Within ML-r2SCAN+rVV10, a-La88Ta7Cl5 (density 2.344 g/cm³) (remark: a learned potential made the glass) is found to have an elastic modulus of 39 GPa.
a-S74Te24Ag2 was studied in ML-r2SCAN+rVV10 (remark: a learned potential made the glass), where its elastic modulus equals 14 GPa.
a-BaO-HfO2-Ta2O5 (molar ratio 41.9:41.9:16.3) was studied in ML-r2SCAN+rVV10 (remark: a learned potential made the glass), where its elastic modulus equals 72 GPa.
amorphous Si56Mo25B19 oxynitride with 12% N was studied in ML-r2SCAN+rVV10 (remark: a learned potential made the glass), where its elastic modulus equals 65 GPa.